# Surrogate-model predictions for known or invented materials (not simulated directly)

VFeSb (110)/BaZrO3 (110) stack | ML-r2SCAN+rVV10 (remark: this method failed a lab check) | separation work: 2.05 J m-2
ZnZr4N6 (space group Cmcm), (130) surface | ML-r2SCAN | E_surf: 1.47 J m-2
Hf1 N1 Te1 (001) (space group Pmmn) | ML-r2SCAN | E_surf: 0.06 J m-2
BiLa2Te5 (space group P-3m1) | ML-r2SCAN+rVV10 | heat of formation: -1.15 eV/atom
NaCl (100)/BaAgP (10-12) stack, fit 4 | ML-r2SCAN+rVV10 (remark: this method failed a lab check) | separation work: 0.45 J m-2
Al0.6875Ga0.3125P/In0.5Al0.5P on GaAs(001) | ML-HSE06 + SOC (remark: this method failed a lab check) | valence-band offset (Al0.6875Ga0.3125P minus In0.5Al0.5P): 0.07 eV
glassy Hf0.6Sc0.35Ti0.05O1.82 | ML-r2SCAN+rVV10 (remark: a learned potential made the glass) | mass density: 7.49 g/cm^3
Rb2Y4Cu4S9 (space group C2/m) | ML-HSE06 | estimated band gap E_g: 2.01 eV
Ge (110) covered by ScIr | ML-r2SCAN with HSE06 band edges (remark: this method failed a lab check) | electron barrier height: 0.39 eV
WN (10-10)/NaBr (100) interface | ML-r2SCAN+rVV10 with HSE06 band edges (remark: this method failed a lab check) | electron barrier height: 3.47 eV
Cs2 Te2 (space group Cmce) | ML-r2SCAN+rVV10 | estimated band gap E_g: 1.21 eV
Ba1 Cs2 O4 Si1 (space group P213), O vacancy (V(O)) diffusion, ion charge: -2, path: the easiest | ML-r2SCAN on a learned potential's paths | activation barrier for hopping: 0.51 eV
Ce (111) on a SiC (10−10) (4H structure) substrate | ML-r2SCAN+rVV10 with HSE06 band edges | electron barrier height: 1.58 eV
Ir (111) on a KCl (001) (rock salt structure) substrate | ML-r2SCAN+rVV10 with HSE06 band edges | electron barrier height: 3.60 eV
Ta2FePtSn2 (space group I-42d), Ge on Sn's site | ML-r2SCAN with HSE06 band edges (remark: further charges may be stable) | (1+/0) thermodynamic transition level above the valence band edge: 0.13 eV
Sr(111) on Nb2O5(111) (B-type pentoxide structure) | ML-r2SCAN+rVV10 (remark: this method failed a lab check) | ideal work of separation (W_sep): 2.14 J m-2
Dy1 O2 Rb1 (space group R-3m), Ta incorporated on the Dy sublattice, under the most favorable growth conditions for the defect | ML-r2SCAN with HSE06 band edges (remark: further charges may be stable) | energy of defect formation with the Fermi level at the gap centre: 0.19 eV
amorphous Ba0.7Si0.3O1.3 on Si | ML-r2SCAN with hybrid band edges, after melting in r2SCAN (remark: this method failed a lab check) | electron tunneling barrier: 1.65 eV
Ge3 Ni1 Si1 W3 (space group R3) | ML-r2SCAN | rigidity modulus: 97 GPa
C13H9IN2O6 (space group P-1) | ML-r2SCAN+rVV10 | estimated band gap E_g: 2.24 eV
Cr1 W8 (110) (space group I4/mmm) | ML-RPBE | DFT-RPBE adsorption energy E_ads of C: 0.66 eV
Ni2 Ta1 (space group Fd-3m), Ni_Ta + Ta_Ni antisite pair, charge: 0 | ML-r2SCAN | energy cost of swapping two nearby atoms: 1.30 eV
Fm-3m Au(111) on P-4m2 InGaSb2(100) [zincblende (110)] | ML-r2SCAN+rVV10 with HSE06 band edges (remark: this method failed a lab check) | electron barrier height: -0.01 eV
Au11 C1 In4 Pd20 Ti4 (001) (space group P-1) | ML-r2SCAN | meta-GGA (r2SCAN) adsorption energy for *O: 2.32 eV